Properties predicted by machine learning (not calculations)

Calculations on monoclinic FrSnCl3 (#14) with ML-r2SCAN and r2SCAN+rVV10 yield a high-frequency dielectric constant of 3.3. Calculations on orthorhombic BaSrPdO3 (#44) with ML-r2SCAN meta-GGA yield a high-frequency dielectric constant of 5.4. Calculations on Cd2Zn2TeS3 (C2) with ML-r2SCANh yield a high-frequency dielectric constant of 5.8. Calculations on monoclinic Y8WSi7O28 (#8) with ML-r2SCAN meta-GGA yield an electronic dielectric permittivity ε_el (r2SCAN meta-GGA) of 3.4. With ML-HSEsol, we obtain for Fe2Ge2O7 (P-1) a high-frequency dielectric constant of 4.1. With ML-HSE06 hybrid DFT, we obtain for C14H6N2O4 (P-1) a high-frequency dielectric constant of 3.3. Calculations on rhombohedral Cs2KPu3O12 (#166) with ML-r2SCAN+U and HSE06 yield a high-frequency dielectric constant of 4.0. With ML-r2SCAN and r2SCAN+rVV10, we obtain for tetragonal PdSiSe3 (#128) a high-frequency dielectric constant of 7.6. With ML-HSE06 hybrid DFT, we obtain for rhombohedral MgNiO2 (#166) a high-frequency dielectric constant of 3.8. Calculations on monoclinic LaNbO4 (#5) with ML-r2SCAN meta-GGA yield an electronic dielectric permittivity ε_el (r2SCAN meta-GGA) of 4.6. With ML-HSE06 hybrid DFT, we obtain for tetragonal In4SnTe4 (#82) a high-frequency dielectric constant of 10. Calculations on monoclinic LiSeH·H2O (#12) with ML-r2SCAN meta-GGA yield an electronic dielectric permittivity ε_el (r2SCAN meta-GGA) of 2.8. Calculations on monoclinic LuMoO4F (#14) with ML-r2SCAN meta-GGA yield a high-frequency dielectric constant of 3.5. Calculations on KNaTlInF12 (P-1) with ML-r2SCAN+U and HSE06 yield a high-frequency dielectric constant of 2.2. With ML-HSE06 hybrid DFT, we obtain for tetragonal BaSc4As2O12 (#87) a high-frequency dielectric constant of 3.8. Calculations on triclinic K2MoOCl5 (#1) with ML-r2SCAN and HSE06 yield a high-frequency dielectric constant of 2.9. Calculations on triclinic Ba2(O2)F6 (#2) with ML-r2SCAN meta-GGA yield a high-frequency dielectric constant of 3.1. With ML-HSE06 hybrid DFT, we obtain for hexagonal SrCaTeSe (#186) a high-frequency dielectric constant of 5.2. With ML-r2SCAN meta-GGA, we obtain for orthorhombic BaCd(SeO3)2 (#62) an electronic dielectric permittivity ε_el (r2SCAN meta-GGA) of 3.3. With ML-r2SCAN meta-GGA, we obtain for cubic K3SbO3 (#198) a high-frequency dielectric constant of 2.9. Calculations on SrMg4O5 (Cmc21) with ML-r2SCAN meta-GGA yield a high-frequency dielectric constant of 3.0. With ML-r2SCAN+U and HSE06, we obtain for monoclinic ZnGa2(VS4)2(SH)2 (#11) a high-frequency dielectric constant of 5.7. Calculations on monoclinic Ba5Cr5O14 (#12) with ML-HSE06 hybrid DFT yield a high-frequency dielectric constant of 4.6. Calculations on trigonal Ti5V14O24 (#164) with ML-HSE06 hybrid DFT yield a high-frequency dielectric constant of 6.4.